Machine-learning estimates, not calculations

With surrogate HSE06, we obtain for a complex of In on the Hf sublattice and Fe at a site normally held by Hf at nearest-neighbour separation in polar orthorhombic HfO2 a fixed-charge binding energy (q = 0) of 0.3 eV.
Calculations on the first-neighbour pair formed by substitutional Ti on the B site and Sn on the B sublattice in cubic BN with estimated HSE06 yield an energy lowering upon pairing, Sn_B(0) + Ti_B(-1) → Sn_B–Ti_B(-1) of 1.54 eV.
Calculations on a C_Hf substitution paired with an O vacancy in zircon-type HfSiO4 with surrogate HSE06 yield a binding energy for C_Hf(-4) + v_O(0) → C_Hf–v_O(-4) of 1.73 eV.
Calculations on the V_Ga-Fe_i pair in cubic GaAs with ML-HSE06 yield a binding energy (positive if they attract) (v_Ga(-3) + Fe_i(+1) → v_Ga–Fe_i(-2)) of 1.67 eV.
With estimated HSE06, we obtain for K substituting for Ga and one H atom in an interstitial position on neighbouring sites in zinc-blende GaP a binding energy (positive if they attract) (between neutral defects) of 2.38 eV.
Calculations on Be occupying one Si site as a nearest neighbour of the Na interstitial in silicon with ML-estimated HSE06 yield a pair binding energy at total charge -1 of 0.95 eV.
Calculations on a nearest-neighbor pair of a Cu_i interstitial and an Al atom occupying a Ga site in wurtzite GaN (space group P63mc) with estimated HSE06 yield a binding energy of the pair in charge state +2 of 0.02 eV.
Calculations on Na on Al's site next to interstitial Li in theta-Al2O3 with surrogate HSE06 yield a reaction energy gain for Na_Al(0) + Li_i(+1) → Na_Al–Li_i(+1) of 0.54 eV.
With ML-estimated HSE06, we obtain for the La_Mg-V_Mg pair in rock-salt MgO a binding energy for all-neutral constituents of 6.75 eV.
With ML-HSE06, we obtain for a Ge_Hf substitution beside aluminum at a zirconium site in Hf0.5Zr0.5O2 in hafnia's polar orthorhombic form, with Hf and Zr in alternate (001) planes a binding energy for Al_Zr(-1) + Ge_Hf(-2) → Al_Zr–Ge_Hf(-3) of 0.07 eV.
With ML-predicted HSE06, we obtain for the nearest-neighbour pair of one Ge atom in place of a host Ti atom and N at a site normally held by O in anatase (TiO2) an association energy for Ge_Ti(0) + N_O(-1) → Ge_Ti–N_O(-1) of 0.16 eV.
With ML-HSE06, we obtain for a Ga atom occupying a La site next to Mg in place of one La atom in hexagonal La2O3 a binding energy (positive if they attract) (between neutral defects) of 0.28 eV.
With ML-predicted HSE06, we obtain for a complex of one F atom in an interstitial position and the Cd_W substitutional defect at nearest-neighbour separation in 2H-WS2 (space group P63/mmc) a pair binding energy at total charge 0 of 0.54 eV.
With ML-HSE06, we obtain for the Fe_i defect as a nearest neighbour of the N_i defect in β-Si3N4 (space group P63/m) a binding energy (attraction positive) for Fe_i(+1) + N_i(0) → Fe_i–N_i(+1) of 1.78 eV.
Calculations on Fe on the Ga sublattice in the first coordination shell of K at an interstitial site in monoclinic Ga2O3 with ML-estimated HSE06 yield a binding energy (positive if they attract) (Fe_Ga(-1) + K_i(+1) → Fe_Ga–K_i(0)) of 0.7 eV.
Calculations on As on In's site next to Sr on In's site in InGaZnO4 (space group P2/m) (an ordered alloy) with ML-predicted HSE06 yield a complex binding energy, As_In(+2) + Sr_In(0) → As_In–Sr_In(+2) of 0.55 eV.
With ML-estimated HSE06, we obtain for the B-on-Al substitution directly beside P occupying one Al site in wurtzite AlN (space group P63mc) a binding energy associated with B_Al(0) + P_Al(-2) → B_Al–P_Al(-2) of 0.77 eV.
Calculations on a H atom at an interstitial site beside As in place of one O atom in baddeleyite (ZrO2) with surrogate HSE06 yield a binding energy (positive if they attract) (As_O(+5) + H_i(+1) → As_O–H_i(+6)) of -0.41 eV.
Calculations on a nearest-neighbor pair of In in place of one Mo atom and Cl substituting for S in molybdenite (MoS2) (space group P63/mmc) with ML-predicted HSE06 yield a binding energy (positive if they attract) (Cl_S(+1) + In_Mo(-2) → Cl_S–In_Mo(-1)) of 1.36 eV.
Calculations on a complex of an extra, interstitial nitrogen atom and interstitial oxygen in diamond-cubic Ge (space group Fd-3m) with surrogate HSE06 yield a Fermi-level-dependent binding energy at the conduction band's bottom of 0.93 eV.
With ML-HSE06, we obtain for interstitial K next to interstitial Na in α-quartz SiO2 a binding energy (positive if they attract) (between neutral defects) of 3.65 eV.
With estimated HSE06, we obtain for Cd at a site normally held by In directly beside N on the O sublattice in bixbyite In2O3 a complex binding energy for total charge +4 of 2.38 eV.
Calculations on Fe occupying one B site adjacent to substitutional N on the As site in cubic BAs with ML-estimated HSE06 yield a binding energy for all-neutral constituents of 1.37 eV.
Calculations on substitutional antimony on the silicon sublattice next to a F_i interstitial in SiGe, ordered as zinc blende (the real alloy is random) with ML-estimated HSE06 yield a neutral complex dissociation energy of 1.5 eV.
With ML-estimated HSE06, we obtain for a vacancy of Se next to interstitial Cr in 2H-WSe2 (space group P63/mmc) a binding energy (positive if they attract) (v_Se(0) + Cr_i(+2) → v_Se–Cr_i(+2)) of 0.9 eV.
With estimated HSE06, we obtain for the Ta_Ga-Y_Ga pair in zinc-blende GaSb a neutral binding energy of 0.05 eV.
Calculations on the Ge_Si-S_O pair in sinoite (Si2N2O) with surrogate HSE06 yield a binding energy at E_F = mid-gap of 0.52 eV.